These calculated values have been blurred a little, so none is exact

polar orthorhombic HfO2, Mg on Hf's site next to Ta on Hf's site; approximate HSE06 (remark: some electrons of Mg_Hf–Ta_Hf(-6) may be the host's own; Mg_Hf–Ta_Hf(-6) may not be converged; some electrons of Ta_Hf(-4) may be the host's own); reaction energy gain for Mg_Hf(-2) + Ta_Hf(-4) → Mg_Hf–Ta_Hf(-6) -0.88 eV